# Predictions of a model fitted to DFT for real and hypothetical materials

[ML-r2SCAN] Y3Au4Zn2 [C2/m]: elastic stiffness constant C44 = 29.8 GPa
[ML-r2SCAN+rVV10] La₄TeS₂ [R3̄m, #166]: elastic stiffness constant C44 = 37.0 GPa
[ML-r2SCAN+rVV10] C₁₄F₂₄Cl₁₂MnN₈Nb₆ [Fm3̄m, #225]: elastic stiffness constant C44 = 5.7 GPa
[ML-r2SCAN] Te₃Pd₆I₁₀Br₅ [R3̄m, #166]: elastic stiffness constant C44 = 8.0 GPa
[ML-r2SCAN+U] Fe₄ZnCaO₈ [R3m, #160]: elastic stiffness constant C44 = 53.5 GPa
[ML-r2SCAN] Ir₄Fe₃V [I4/mmm, #139]: elastic stiffness constant C44 = 172.5 GPa
[ML-r2SCAN] Tm2Au2Al [P42/mnm]: elastic stiffness constant C44 = 46.8 GPa
[ML-r2SCAN] ThAg2Cu4 [I4/mmm]: elastic stiffness constant C44 = 31.1 GPa